Properties predicted by machine learning for materials that may not exist (not calculations):

amorphous Ge74Si26 oxide; ML-r2SCAN+rVV10 (remark: a learned potential made the glass); material density: 3.26 g/cm^3
B3ScO6 (R3); ML-r2SCAN+U; electron effective mass: 6.1 m_0
a-HfO₂-Y₂O₃-Al₂O₃-B₂O₃ (molar ratio 63.9:17:15:4.1); ML-r2SCAN+rVV10 (remark: a learned potential made the glass); formation energy per atom (E_form): -3.61 eV per atom
a-P₀.₉Ga₀.₁O₂.₄/GaN gate stack; ML-r2SCAN with hybrid band edges (remark: a learned potential made the glass; this method failed a lab check); conduction-band offset ΔE_c (insulator relative to the semiconductor): 4.70 eV